Estimates, from a fitted model

Table. ML-estimated elastic modulus E [GPa].
ZrVCu₀.₀₁NbCo₀.₉₉C₄, 360
Hf2.7Ni2Sn0.3, 180
SrFe2C2, 140
Mg3Pd2Ga7, 100
Ba0.92Ni4Sb4.92Sn7.08, 110
Na6Sr3Tl4Sn3S14, 39
La₂Ba₉Te₆O₃₀, 110
Pt₆Ta₇, 300